ML-r2SCAN meta-GGA predicts that Tm2V3SnRu4 in Pm has an ε″(633 nm) of 34.8.